We used a machine-learned model to estimate what the named method would give for every value below; these are not calculations or measurements. Some random noise has been added.

In ML-predicted r²SCAN+rVV10, the relaxed work of separation (cost per unit area of detaching the film, with the impurity on the more favourable face) associated with the Zn(0001)/LiGaO₂(100) interface with manganese at a dose of 1.4e15 cm^-2 (remark: this method failed a lab check: a work of adhesion's change between two substrates) is about 2.47 J/m2.
For the relaxed film-substrate work of separation of Mo(110) on NbB(111) with nitrogen at 0.20 monolayer coverage trapped beneath the film (remark: this method has passed no lab check, and failed one on pairs that react), ML-predicted r²SCAN+rVV10 yields about 4.57 J/m2.
For the Cu(001)/VN(110) interface with zirconium at 10.6 atoms per nm² (remark: this method has passed no lab check, and failed one on pairs that react), the relaxed interfacial work of separation expected from ML-predicted r²SCAN+rVV10 is 4.2 J/m2.
The ML-predicted DFT-r2SCAN result for the work of separation (relaxed, with the impurity staying on whichever surface gives the lower energy) of the Sn(100)/Pd₂Si(112̄1) boundary decorated with 7.5e14 carbon atoms per square centimetre (remark: not checked against measurements) is 1.2 J/m2.
In ML-predicted DFT-r2SCAN, the relaxed separation work (lower of the values for leaving the impurity on the film or on the substrate) associated with Zn(0001) on rutile-structured TiO₂(110) with 9.1e14 atoms/cm² of nitrogen between them (remark: not checked against measurements) is 0.2 J/m2.
We consider In(101) in contact with BaF₂(111) across an interface containing 4.6 atoms of fluorine per square nanometre (remark: not checked against measurements), for which the ML-predicted DFT-r2SCAN relaxed separation energy per unit area is 0.5 J/m2.
Within ML-predicted r²SCAN+rVV10, the relaxed adhesion energy (work per area to split the interface, minimized over which surface keeps the impurity) for TiN(001) bonded to Zr-terminated SrZrO₃(010) with 0.56 ML of fluorine in between (remark: this method failed a lab check: a work of adhesion's change between two substrates) comes to about 1.6 J/m2.
The table lists the ML-predicted DFT-r2SCAN relaxed separation energy per unit area for the CuZn(110)/CoSi₂(111) stack with 9.2e14 fluorine atoms per square centimetre between the layers (remark: not checked against measurements) as 0.3 J/m2.
The value we adopt for the ML-predicted DFT-r2SCAN separation energy per unit area (after relaxation, impurity kept on the side that minimizes the energy) of Ru(0001) in contact with RuO₂(101) across an interface containing silicon at 0.60 monolayer coverage (remark: not checked against measurements) is about 3.00 J/m2.
When the Ir(111)/corundum-structured Al₂O₃(011̄2) boundary decorated with 4.1 oxygen atoms per square nanometre (remark: this method failed a lab check: a work of adhesion's change between two substrates) is treated with ML-predicted r²SCAN+rVV10, the work of separation after relaxation is about 1.4 J/m2.
For the work of separation for the Ir(111)-on-OsB₂(210) interface carrying carbon at a coverage of 0.58 ML (remark: this method has passed no lab check, and failed one on pairs that react), the ML-predicted r²SCAN+rVV10 value is 3.11 J/m2.
For Ir(111)/ReB₂(101̄0) with silicon at a coverage of 1/4 ML between film and substrate (remark: not checked against measurements), the relaxed work of separation (cost per unit area of detaching the film, with the impurity on the more favourable face) expected from ML-predicted DFT-r2SCAN is 3.1 J/m2.
According to ML-predicted DFT-r2SCAN, the interfacial work of separation (both surfaces relaxed, impurity retained by the one that binds it more strongly) for the Be(0001)/B-terminated NbB₂(0001) interface after the addition of 0.46 ML of boron (remark: not checked against measurements) equals 2.2 J/m2.
The ML-predicted DFT-r2SCAN result for the separation energy per unit area (after relaxation, impurity kept on the side that minimizes the energy) of Pd(111) deposited over 9.7 atoms/nm² of sulfur on MoO₂(100) (remark: not checked against measurements) is 0.61 J/m2.
Property: separation energy per unit area (after relaxation, impurity kept on the side that minimizes the energy); system: In(101) on B-terminated Mo₂B(001) with oxygen at an areal density of 11.4 nm^-2 trapped beneath the film (remark: this method has passed no lab check, and failed one on pairs that react); ML-predicted r²SCAN+rVV10 value: 0.5 J/m2.
The ML-predicted r²SCAN+rVV10 result for the work of separation of the Ca(111)-on-TiN(110) interface carrying a sheet density of 5.9e14 hydrogen atoms per cm² (remark: this method has passed no lab check, and failed one on pairs that react) is 2.73 J/m2.
The predicted relaxed interfacial work of separation for CuAu(101) bonded to 4H-structured SiC(112̄0) with nitrogen at a coverage of 0.69 ML in between (remark: this method failed its lab check), using ML-predicted r²SCAN+rVV10, is 1.8 J/m2.
